AuClF₆ (space group No. 18) by ML-r²SCAN+rVV10 => elastic stiffness constant C66 6.1 GPa
Ba₂In₁₅Sn₃SbAu₄ (space group No. 115) by ML-r²SCAN => ε″ (interband, 1 eV) 57
Pb2ZrTiO6 (space group R3) by ML-r²SCAN => tensile modulus 86 GPa
RhIr₂Au₉ (space group No. 191) by ML-r²SCAN => fraction of incident sunlight absorbed by an opaque specimen 31.7 %
AcYOSe₂ (space group No. 129) by ML-r²SCAN with spin–orbit coupling => valence-band spin splitting 0.00 meV
ordered K₀.₈Na₀.₂F (space group No. 166) by ML-r²SCAN with spin–orbit coupling => valence-band spin splitting 0.00 meV
Na2Ru(OH)6 (space group P-3) by ML-r²SCAN+rVV10 => energy offset of the next same-spin conduction band 0.04 eV
Pnma GdGaO₃(100) on a P2₁2₁2₁ BeO₂H₂(011) substrate by ML-r²SCAN+rVV10 with HSE06 band edges (remark: 4f levels left out) => CBO (GdGaO₃ relative to BeO₂H₂) -1.10 eV